## LiSc3O4 (Pm-3m)
ML-r2SCAN+rVV10 results
B0: 185 GPa

## Bi2Te2Se(0001)/SiGe(110) heterojunction
ML-r2SCAN+rVV10 with HSE06 band edges results
valence band lineup (Bi2Te2Se measured from SiGe): -0.54 eV

## LaPt2 deposited on InAlAs2(110)
ML-r2SCAN with HSE06 band edges results
remark: this method failed a lab check
n-type Schottky barrier height: 0.47 eV

## AlIn3SbAs3 (Pmc21)
ML-r2SCAN results
r2SCAN-calculated ε_inf: 11.7

## Ba3Ag2Zn3 (Cmcm)
ML-r2SCAN, quasi-harmonic to first order results
direction-averaged linear expansion coefficient αL(300 K) computed with the r2SCAN functional: 21.1 ppm/K

## Ra6AgSe5 (P21/m), (10-3) surface
ML-r2SCAN+rVV10 results
surface energy: 0.43 J m⁻²

## Ta4C5 (I4/m)
ML-r2SCAN results
orientation-averaged linear expansion coefficient α(300 K): 5.1 ppm/K

## NaTa0.75Sb0.25O3/LaGa0.5Sc0.5O3 on LaAlO3(001)
an ML model of a dielectric-dependent hybrid + spin-orbit coupling results
remark: this method failed a lab check
valence band lineup (NaTa0.75Sb0.25O3 measured from LaGa0.5Sc0.5O3): -0.60 eV

## a-Si0.6Tb0.4O1.8/GaN heterojunction
ML-r2SCAN with hybrid band edges results
remark: a learned potential made the glass; this method failed a lab check; 4f levels left out
conduction band lineup (Si0.6Tb0.4O1.8 measured from GaN): 3.05 eV

## Pt2Ge(10-10)/Co2MnSi(110) interface
ML-r2SCAN+rVV10 results
remark: this method failed a lab check
interfacial work of separation: 3.71 J m⁻²

## junction between Ga0.1875Al0.8125P and GaSb0.625As0.375, strained to GaP (110)
ML-HSE06 + spin-orbit coupling results
remark: this method failed a lab check
conduction band lineup (GaAs0.375Sb0.625 measured from Al0.8125Ga0.1875P): -0.07 eV

## MgZn3O4 (I4/mmm)
ML-r2SCAN+U results
modulus of rigidity: 91 GPa

## La6ZnB5Se3N6 (C2/m)
ML-r2SCAN results
predicted energy band gap: 0.00 eV

## hexagonal Si3N4(11-20)/Ta3N5(110) heterojunction
ML-r2SCAN+rVV10 with HSE06 band edges results
valence band lineup (Si3N4 measured from Ta3N5): -0.56 eV

## Cd0.9375Mg0.0625S0.1875Se0.6875Te0.125/MgSe on Al0.5Ga0.5Sb(001)
ML-HSE06 + spin-orbit coupling results
remark: this method failed a lab check
conduction band lineup (MgSe measured from Cd0.9375Mg0.0625S0.1875Se0.6875Te0.125): 1.14 eV

## junction between MgS and Cd0.125Zn0.875Se, strained to Ge (110)
ML-HSE06 + spin-orbit coupling results
remark: this method failed a lab check
conduction band lineup (Zn0.875Cd0.125Se measured from MgS): -0.72 eV